Cs3K3Pd3Pb2Br20 [P-1] by ML-r2SCAN+rVV10 (remark: without LO-TO splitting) => top optical phonon 249 cm⁻¹
KNaSn2Cl6 [R3] by ML-r2SCAN+rVV10 (remark: without LO-TO splitting) => top optical phonon 256 cm⁻¹
MgZrGaS4 [Imma] by ML-DFT (r2SCAN) (remark: without LO-TO splitting) => top optical phonon 360 cm⁻¹
BaMgSe2 [P3m1] by ML-r2SCAN+rVV10 (remark: without LO-TO splitting) => top optical phonon 280 cm⁻¹
NaHTe [P21/m] by ML-r2SCAN+rVV10 (remark: without LO-TO splitting) => top optical phonon 2055 cm⁻¹
Ba2Ca2As3 [C2/m] by ML-r2SCAN+rVV10 (remark: without LO-TO splitting) => top optical phonon 249 cm⁻¹
KMnO4·3H2O [P63mc] by ML-r2SCAN+rVV10 (remark: without LO-TO splitting) => top optical phonon 3732 cm⁻¹
Y2InSbO7 [Imma] by ML-DFT (r2SCAN) (remark: without LO-TO splitting) => top optical phonon 781 cm⁻¹
BiSbSe3 [R3m] by ML-r2SCAN+rVV10 (remark: without LO-TO splitting) => top optical phonon 197 cm⁻¹
SnHgTeSe [I4mm] by ML-r2SCAN+rVV10 (remark: without LO-TO splitting) => top optical phonon 144 cm⁻¹
Ti5Sn2Si [P4/mbm] by ML-DFT (r2SCAN) (remark: without LO-TO splitting) => top optical phonon 400 cm⁻¹
RbLiBiF6 [P-31c] by ML-DFT (r2SCAN) (remark: without LO-TO splitting) => top optical phonon 498 cm⁻¹
CrCu3SbSO2 [Pmm2] by ML-DFT (r2SCAN) (remark: without LO-TO splitting) => top optical phonon 570 cm⁻¹
La2CaTiO6 [P21/c] by ML-DFT (r2SCAN) (remark: without LO-TO splitting) => top optical phonon 679 cm⁻¹
ZnScAsSe [R3m] by ML-r2SCAN+rVV10 (remark: without LO-TO splitting) => top optical phonon 283 cm⁻¹
SrGe2O5 [Pbam] by ML-DFT (r2SCAN) (remark: without LO-TO splitting) => top optical phonon 809 cm⁻¹
NiTa2O6 [P21/c] by ML-DFT (r2SCAN) (remark: without LO-TO splitting) => top optical phonon 890 cm⁻¹
AgNi2GaO4 [I-42m] by ML-DFT (r2SCAN) (remark: without LO-TO splitting) => top optical phonon 648 cm⁻¹
Ba3Sr3Hf4Se14 [P21] by ML-r2SCAN+rVV10 (remark: without LO-TO splitting) => top optical phonon 257 cm⁻¹
Ho2GeO4Se [Pbcm] by ML-DFT (r2SCAN) (remark: without LO-TO splitting) => top optical phonon 810 cm⁻¹
NbBr2Cl2 [Immm] by ML-r2SCAN+rVV10 (remark: without LO-TO splitting) => top optical phonon 349 cm⁻¹
BiVO4 [Cmcm] by ML-DFT (r2SCAN) (remark: without LO-TO splitting) => top optical phonon 926 cm⁻¹
La4Mg8In3Ni7Sn14 [R-3m] by ML-DFT (r2SCAN) (remark: without LO-TO splitting) => top optical phonon 270 cm⁻¹
Na2MgGe [P-43m] by ML-DFT (r2SCAN) (remark: without LO-TO splitting) => top optical phonon 260 cm⁻¹
KFeH4As4O14 [P-1] by ML-r2SCAN+U+rVV10 (remark: without LO-TO splitting) => top optical phonon 3395 cm⁻¹
Zr2FeSbCO10 [R3] by ML-DFT (r2SCAN) (remark: without LO-TO splitting) => top optical phonon 1243 cm⁻¹
Ca2Np2CdW3O18 [R3] by ML-r2SCAN+U (remark: without LO-TO splitting) => top optical phonon 941 cm⁻¹
AlSi2Ag3Te3Se4 [Cmc21] by ML-r2SCAN+rVV10 (remark: without LO-TO splitting) => top optical phonon 448 cm⁻¹
Na2ZrO3 [Fddd] by ML-DFT (r2SCAN) (remark: without LO-TO splitting) => top optical phonon 627 cm⁻¹
MgZrTeO6 [P-31c] by ML-DFT (r2SCAN) (remark: without LO-TO splitting) => top optical phonon 718 cm⁻¹
MgPaSiAs4 [F222] by ML-DFT (r2SCAN) (remark: without LO-TO splitting) => top optical phonon 379 cm⁻¹
CuPO3 [Pma2] by ML-hybrid DFT (HSE06) (remark: without LO-TO splitting) => top optical phonon 1280 cm⁻¹